Approximate values from a learned model (not calculations).

CsNpS2 (R-3m) was studied in ML-r2SCAN+rVV10, where its mean electron effective mass equals 0.4 electron masses.
F vacancy in LiAsF6 (R-3) was studied in ML-HSE06 (remark: further charges may be stable), where its transition level above valence band (+1/0) equals 4.9 eV.
A (10-11) slab of Ba3As2O6 (R-3m) was studied in ML-r2SCAN, where its surface energy equals 0.4 J/m².
Within ML-r2SCAN, BaCoSi2 (Pmmn) is found to have a plasma frequency of 3.2 eV.
K4Ti4Cd3Cu5N12O36 (P-1) was studied in ML-r2SCAN, where its hole mass equals 9 m_e.
Within ML-r2SCAN, Si (001) with a VNi2Ga overlayer, with segregated Pt is found to have an interface energy of -0.1 J/m².
Within ML-HSE06, Ra3CaSn2O6 (P-3m1) is found to have an estimated band gap of 2.7 eV.
melt-quenched amorphous P2O5-Ga2O3 (28 mol% Ga2O3, balance P2O5) was studied in ML-r2SCAN (remark: a learned potential made the glass), where its static dielectric constant equals 5.3.
In (101)/Al-terminated Ti2AlC (0001) was studied in ML-r2SCAN+rVV10 (remark: this method failed a lab check), where its work of separation equals 1.5 J/m².
Within ML-HSE06 + SOC, In0.5Ga0.5As/Zn0.3125Cd0.6875Se on In0.625Al0.375As(001) (remark: this method failed a lab check) is found to have an electron barrier from the first layer into the second of 0.2 eV.
Within ML-r2SCAN+rVV10 with HSE06 band edges, the Y (10-10)/monolayer GaSe contact (remark: this method failed a lab check) is found to have an electron barrier of 1.7 eV.
Within ML-RPBE, the (041) surface of La5In (Cmmm) is found to have an adsorption energy of O by RPBE of -3.1 eV.
Within ML-HSE06 + SOC, the interface of Zn0.25Mg0.75S0.4375Te0.5625 with CdSe0.5Te0.5, pseudomorphic on CdSe0.625Te0.375(110) (remark: this method failed a lab check) is found to have a hole barrier from the first layer into the second of -0.3 eV.
C5H4NBr3 (C2) was studied in ML-r2SCAN, where its electronic permittivity equals 3.3.
Within ML-r2SCAN+rVV10, Mg (0001)/Si-terminated La2SiO5 (010) (remark: this method failed a lab check) is found to have a work of separation of 0.7 J/m².
Within an ML model of the study of a defect (r2SCAN, against HSE06's band edges), a Zn-for-Al substitution in aluminum sulfide (Cc) (remark: further charges may be stable) is found to have a defect's formation energy in mid-gap, under the growth that favours it of 0.1 eV.
A (101) slab of Sc5NiAu4 (P4/mmm) was studied in ML-r2SCAN, where its surface energy equals 1.4 J/m².
ZrTl2ZnPb2Se5 (P-3) was studied in ML-r2SCAN+rVV10, where its estimated band gap equals 0.7 eV.
melt-quenched amorphous ZrO2-Bi2O3-TiO2 (24 mol% TiO2 and 14.3 mol% Bi2O3, balance ZrO2) was studied in ML-r2SCAN+rVV10 (remark: a learned potential made the glass), where its Young's modulus equals 105 GPa.
melt-quenched amorphous Te64Si18Ge18 was studied in an ML model of a learned potential, where its density equals 4.7 g/cm³.
C7H15NO3 (P2_1) was studied in ML-r2SCAN+rVV10, where its formation energy equals -0.4 eV per atom.
Within ML-r2SCAN, LiMgAlTeO6 (Pm) is found to have a formation energy of -2.2 eV per atom.
Within ML-r2SCAN, a (100) slab of BaCr4S7 (P2_1/c) is found to have a surface energy of 0.7 J/m².
Within ML-r2SCAN+U, FeScTaO5 (P4/nmm) is found to have an estimated band gap of 2.1 eV.
Na5SbS4Br2 (Cc) was studied in ML-r2SCAN+rVV10, where its mean electron effective mass equals 1.0 electron masses.
NaTa0.25Sb0.75O3/NaSbO3 on SrTiO3(001) was studied in an ML model of a dielectric-dependent hybrid + SOC (remark: this method failed a lab check), where its electron barrier from the first layer into the second equals -1.2 eV.
TlMgVBr6 (C2) was studied in ML-r2SCAN+U+rVV10, where its mean electron effective mass equals 6 electron masses.
Within ML-HSE06, Y2InCl7 (Pnma) is found to have an estimated band gap of 4.5 eV.
Within ML-r2SCAN, (Pa,In)Ox-inserted amorphous SiO2/HfO2 (inserted cations: 75% Pa, 25% In) (remark: a learned potential made the glass; this method failed a lab check; the HfO2 is largely crystalline) is found to have a threshold shift of -0.17 V.
WGeC2 (P6_3/mmc) was studied in ML-r2SCAN, where its bulk modulus equals 276 GPa.
Within ML-r2SCAN+rVV10, Zn(NH2)F (I2_12_12_1) is found to have a hole mass of 2.4 m_e.
Within ML-r2SCAN, N-terminated diamond (001) with a Pd3P overlayer is found to have an interface energy of 3.9 J/m².